ML estimates for materials that may not exist

[ML-r²SCAN] LaCuOS (P4/nmm) (remark: without LO-TO splitting): ω_max(Γ) = 474 cm^-1
[ML-r²SCAN] Co₃CuF₂₈Hf₃V (#2) (remark: without LO-TO splitting): ω_max(Γ) = 722 cm^-1